Estimated by a model fitted to DFT

- P4/mbm Ta3B2(110) on P63/mmc Hf2S(0001): ML-estimated r2SCAN+rVV10 work of separation 5.24 J/m²
- bcc K (110) deposited on cubic Ir (110): ML-estimated r2SCAN+rVV10 work of separation 1.5 J/m²
- Al3Sc (111)/Sr-ended SrVO3 (001) (cubic perovskite structure) interface: ML-estimated r2SCAN+rVV10 (remark: this method has passed no lab check, and failed one on pairs that react) work of separation 0.91 J/m²
- tetragonal SnO2 (100) deposited on β-ZrMo2O8 (20-1): ML-estimated r2SCAN+rVV10 work of separation 0.82 J/m²
- cubic NbC (100) deposited on cubic YNiBi (110): ML-estimated r2SCAN+rVV10 (remark: this method failed a lab check: work of separation) work of separation 1.69 J/m²
- Sb (0001)/B-ended ReB2 (0001) (rhenium diboride structure) interface: ML-estimated r2SCAN+rVV10 (remark: this method has passed no lab check, and failed one on pairs that react) work of separation 0.47 J/m²
- rhombohedral Ni3C (01-12) deposited on tetragonal Ti2N (111): ML-estimated r2SCAN+rVV10 work of separation 4.24 J/m²
- P63/mmc Ti2AlC(0001) on I4/mcm Cr5B3(101): ML-estimated r2SCAN+rVV10 work of separation 5.23 J/m²
- P63/mmc Tc(0001) on P63/mmc La(0001): ML-estimated r2SCAN+rVV10 work of separation 3.24 J/m²
- L21 Co2MnGe (110) deposited on tetragonal Tb2O2Te (103): ML-estimated r2SCAN+rVV10 (remark: this method failed a lab check: work of separation) work of separation 1.6 J/m²
- monoclinic CuAl (001) deposited on anti-Ruddlesden-Popper Ca4P2O (001): ML-estimated r2SCAN+rVV10 (remark: this method failed a lab check: work of separation) work of separation 1.69 J/m²
- R-3m Pt3Te4(0001) on I4/mmm Hf3Te2(001): ML-estimated r2SCAN+rVV10 work of separation 0.36 J/m²